## Hf3SiO8 (Pmma), C at the O position, in the growth that favours it most
ML-r2SCAN with HSE06 band edges results
remark: further charges may be stable
formation energy at the VBM for charge state -1: 7.08 eV

## Sr3Mg2Cu2As4 (P-3m1), La at the Sr position, in the growth that favours it most
ML-r2SCAN with HSE06 band edges results
remark: further charges may be stable
formation energy at the VBM for charge state -1: 2.06 eV

## K8FeSb7S16 (C2), Sc at the Fe position, in the growth that favours it most
ML-r2SCAN+rVV10 with HSE06 band edges results
remark: further charges may be stable
formation energy at the VBM for charge state -1: 2.50 eV

## BaCuSeF (P4/nmm), Br on Se's site, in the growth that favours it most
ML-r2SCAN with HSE06 band edges results
remark: further charges may be stable
formation energy at the VBM for charge state -1: 4.46 eV

## MgSnO3 (R-3), interstitial Sn, in the growth that favours it most
ML-r2SCAN with HSE06 band edges results
remark: further charges may be stable
formation energy at the VBM for charge state -1: 10.50 eV

## GeS2 (I-42d), N at the Ge position, in the growth that favours it most
ML-r2SCAN with HSE06 band edges results
remark: further charges may be stable
formation energy at the VBM for charge state -1: 5.37 eV

## orthorhombic LiInS2, Li-on-In antisite defect, in the growth that favours it most
ML-r2SCAN+rVV10 with HSE06 band edges results
remark: further charges may be stable
formation energy at the VBM for charge state -1: 3.27 eV

## WO3 (P-1), Ti at the W position, in the growth that favours it most
ML-r2SCAN with HSE06 band edges results
remark: further charges may be stable
formation energy at the VBM for charge state -1: 4.27 eV

## Ca2Ge3O8 (C2/m), As at the Ge position, in the growth that favours it most
ML-r2SCAN with HSE06 band edges results
remark: further charges may be stable
formation energy at the VBM for charge state -1: 5.36 eV

## Pb2BiAlS5 (Cmc21), In on Bi's site, in the growth that favours it most
ML-r2SCAN with HSE06 band edges results
remark: further charges may be stable
formation energy at the VBM for charge state -1: 2.36 eV

## Mg3WN4 (Pmn21), Li at the Mg position, in the growth that favours it most
ML-r2SCAN with HSE06 band edges results
remark: further charges may be stable
formation energy at the VBM for charge state -1: 3.18 eV

## ordered Mg0.5Zn0.5Te0.5Se0.5 (R3m), Ge at the Mg position, in the growth that favours it most
ML-r2SCAN+rVV10 with HSE06 band edges results
remark: further charges may be stable
formation energy at the VBM for charge state -1: 3.22 eV

## Te2O3(AsO4)2 (Pnma), interstitial O, in the growth that favours it most
ML-r2SCAN with HSE06 band edges results
remark: further charges may be stable
formation energy at the VBM for charge state -1: 5.60 eV

## TlGeS2 (Pnma), N at the S position, in the growth that favours it most
ML-r2SCAN+rVV10 with HSE06 band edges results
remark: further charges may be stable
formation energy at the VBM for charge state -1: 3.06 eV

## half-Heusler TaRuSb, Zn at the Sb position, in the growth that favours it most
ML-r2SCAN with HSE06 band edges results
remark: further charges may be stable
formation energy at the VBM for charge state -1: 2.41 eV

## VO2 (I41/amd), Ta at the vanadium position, in the growth that favours it most
ML-r2SCAN with HSE06 band edges results
remark: further charges may be stable
formation energy at the VBM for charge state -1: 2.96 eV